Properties predicted by machine learning for known or invented materials.

ML-r²SCAN+rVV10 gives orthorhombic potassium cobalt sulfide (K2CoS2) (space group #72) a logarithmic volume derivative of the magnetic moment of 0.18.
ML-DFT-r2SCAN gives monoclinic Mn7Sb2Pt7Au10 (space group #6) a logarithmic volume derivative of the magnetic moment of 0.26.
ML-DFT-r2SCAN predicts that orthorhombic Co-Au compound Co2Au (space group #62) has a logarithmic volume derivative of the magnetic moment of 0.37.
ML-r²SCAN+U predicts that monoclinic magnesium manganese niobium oxide (Mg2MnNb2O8) (space group #12) has a logarithmic volume derivative of the magnetic moment of 0.07.
ML-DFT-r2SCAN gives orthorhombic Gd-Pd-Ga compound GdPd2Ga (space group #62) a logarithmic volume derivative of the magnetic moment of 0.02.
ML-r²SCAN+U gives monoclinic BaVO(PO4) (space group #15) a logarithmic volume derivative of the magnetic moment of 0.12.
ML-DFT-r2SCAN predicts that orthorhombic La-Co-Pt compound LaCoPt (space group #74) has a logarithmic volume derivative of the magnetic moment of 1.10.
ML-DFT-r2SCAN predicts that Mg2Fe3Co (space group R-3m) has a logarithmic volume derivative of the magnetic moment of 0.62.
ML-DFT-r2SCAN gives orthorhombic praseodymium europium copper sulfide (PrEuCuS3) (space group #62) (remark: 4f moments left out) a logarithmic volume derivative of the magnetic moment of 0.02.
ML-DFT-r2SCAN gives La2PdCu (space group Amm2) a logarithmic volume derivative of the magnetic moment of 1.71.
ML-DFT-r2SCAN gives tetragonal Sr4Mg5Mn6Bi4O7 (space group #139) a logarithmic volume derivative of the magnetic moment of 0.26.
ML-r²SCAN+rVV10 gives NiP2Se4 (space group C2/m) a logarithmic volume derivative of the magnetic moment of 0.21.
ML-DFT-r2SCAN gives monoclinic cerium yttrium selenide (CeY3Se6) (space group #11) a logarithmic volume derivative of the magnetic moment of 0.15.
ML-DFT-r2SCAN gives LaIr2GaSn (space group P4/nmm) a logarithmic volume derivative of the magnetic moment of 3.13.
ML-DFT-r2SCAN gives tetragonal Sr2Pb2GeCu3O8 (space group #123) a logarithmic volume derivative of the magnetic moment of 0.22.
ML-r²SCAN+U predicts that triclinic TaTiFe14Mo6O40 (space group #1) has a logarithmic volume derivative of the magnetic moment of 0.17.
ML-r²SCAN+rVV10 predicts that monoclinic Mn-Mo-Cu compound MnMo6Cu6 (space group #12) has a logarithmic volume derivative of the magnetic moment of 1.04.
ML-DFT-r2SCAN gives BaMnRhO6 (space group P312) a logarithmic volume derivative of the magnetic moment of 0.46.
ML-r²SCAN+rVV10 predicts that trigonal Ni3Mg(OH)6Cl2 (space group #164) has a logarithmic volume derivative of the magnetic moment of 0.02.
ML-DFT-r2SCAN predicts that Sr2Ni3O (space group R-3m) has a logarithmic volume derivative of the magnetic moment of 4.71.
ML-DFT-r2SCAN predicts that tetragonal Zn-Mn-Ir-Ga compound ZnMnIr4Ga2 (space group #123) has a logarithmic volume derivative of the magnetic moment of 0.58.
ML-r²SCAN+U gives kagome-staircase manganese orthovanadate a logarithmic volume derivative of the magnetic moment of 0.05.
ML-r²SCAN+rVV10 gives cubic Ce-Ni-Bi compound CeNiBi (space group #216) a logarithmic volume derivative of the magnetic moment of 1.37.
ML-r²SCAN+U predicts that orthorhombic Ba3Zn3CdCo2F18 (space group #20) has a logarithmic volume derivative of the magnetic moment of -0.02.
ML-DFT-r2SCAN predicts that orthorhombic V-Au compound V5Au (space group #65) has a logarithmic volume derivative of the magnetic moment of 6.83.
ML-DFT-r2SCAN gives Hf2Zr2In6NiPd (space group R3m) a logarithmic volume derivative of the magnetic moment of 3.09.
ML-DFT-r2SCAN gives Ni9IrLa2 (space group P4/mmm) a logarithmic volume derivative of the magnetic moment of 1.41.
ML-DFT-r2SCAN gives YNiGa6 (space group P4/mmm) a logarithmic volume derivative of the magnetic moment of 1.36.
ML-DFT-r2SCAN predicts that tetragonal nickel palladium antimonide (Ni3Pd4Sb) (space group #139) has a logarithmic volume derivative of the magnetic moment of 1.25.
ML-r²SCAN+U gives triclinic Cr4Cd3As3P3O24 (space group #2) a logarithmic volume derivative of the magnetic moment of 0.10.
ML-DFT-r2SCAN predicts that S4Co2In5 (space group P2/m) has a logarithmic volume derivative of the magnetic moment of 0.65.
ML-DFT-r2SCAN gives tetragonal ScCoNi6GePt7 (space group #115) a logarithmic volume derivative of the magnetic moment of 0.70.